1. Ac3RhIn2Al3 (I-4): ML-r2SCAN meta-GGA unscreened intraband plasma energy 2.62 eV
2. ZrNbCu (P4/nmm): ML-r2SCAN meta-GGA unscreened intraband plasma energy 5.12 eV
3. MgCuGe (F4̄3m): ML-r2SCAN meta-GGA unscreened intraband plasma energy 7.09 eV
4. Sc3Ir2Sn (P4/mmm): ML-r2SCAN meta-GGA unscreened intraband plasma energy 4.01 eV
5. La₄Ga₂₀PdPt (I4/mmm): ML-r2SCAN meta-GGA unscreened intraband plasma energy 3.46 eV
6. Ta₅Ga₅Ru₃Rh₂ (Pm): ML-r2SCAN meta-GGA unscreened intraband plasma energy 2.40 eV
7. Nb₃V₈Sb (P3m1): ML-r2SCAN meta-GGA unscreened intraband plasma energy 2.35 eV
8. La2PtGa3 (Fmmm): ML-r2SCAN meta-GGA unscreened intraband plasma energy 2.95 eV
9. DyNi₄Cd (F4̄3m): ML-r2SCAN meta-GGA unscreened intraband plasma energy 3.53 eV
10. CuNiTe₂Au₂ (R3̄m): ML-r²SCAN+rVV10 unscreened intraband plasma energy 4.37 eV
11. BaIr₄ (I4/m): ML-r2SCAN meta-GGA unscreened intraband plasma energy 3.04 eV
12. TaPt₃ (R3̄m): ML-r2SCAN meta-GGA unscreened intraband plasma energy 3.02 eV
13. Ta₂CuPd (P4/mmm): ML-r2SCAN meta-GGA unscreened intraband plasma energy 6.14 eV
14. Cs₁₀Rb₅Ga₅₇ (Cm): ML-r2SCAN meta-GGA unscreened intraband plasma energy 2.03 eV
15. Ir2AlB2 (I4/mmm): ML-r2SCAN meta-GGA unscreened intraband plasma energy 5.10 eV
16. Sm₁₂Tl₂InGa₂Ir₄ (Amm2): ML-r2SCAN meta-GGA unscreened intraband plasma energy 1.69 eV
17. LaPdPtRh (P4/nmm): ML-r2SCAN meta-GGA unscreened intraband plasma energy 4.29 eV
18. Nb₃Au₈Al₃ (C2/m): ML-r2SCAN meta-GGA unscreened intraband plasma energy 3.38 eV
19. Sr2Cu4SiGe3 (P-4m2): ML-r2SCAN meta-GGA unscreened intraband plasma energy 5.53 eV
20. SrMgAg (P6₃mc): ML-r2SCAN meta-GGA unscreened intraband plasma energy 4.40 eV
21. Ba₂MgAg₄Al₃ (P4̄m2): ML-r2SCAN meta-GGA unscreened intraband plasma energy 4.05 eV
22. VCoGa (P6₃/mmc): ML-r2SCAN meta-GGA unscreened intraband plasma energy 3.46 eV
23. Sc₂₄Al₇Cu₇Ir₇Au₄ (Pmmn): ML-r2SCAN meta-GGA unscreened intraband plasma energy 2.00 eV
24. Zr₂Pt₂Ti (P4/mbm): ML-r2SCAN meta-GGA unscreened intraband plasma energy 3.13 eV
25. LaZrNb (P4/nmm): ML-r2SCAN meta-GGA unscreened intraband plasma energy 4.22 eV
26. Mg₆InGa₅ (Immm): ML-r2SCAN meta-GGA unscreened intraband plasma energy 9.08 eV
27. ScIrC (P6̄2m): ML-r2SCAN meta-GGA unscreened intraband plasma energy 4.47 eV
28. Ca2Si3NiPt3W4 (I4/mmm): ML-r2SCAN meta-GGA unscreened intraband plasma energy 2.92 eV
29. Ca₃In₂Ga₉ (Immm): ML-r2SCAN meta-GGA unscreened intraband plasma energy 5.00 eV
30. CrMo₂IrRh₃Pb₂ (C2): ML-r2SCAN meta-GGA unscreened intraband plasma energy 2.19 eV
31. Hf₄AuPd₃ (Pmm2): ML-r2SCAN meta-GGA unscreened intraband plasma energy 3.37 eV
32. In8Ge2Si (P4/mmm): ML-r2SCAN meta-GGA unscreened intraband plasma energy 7.16 eV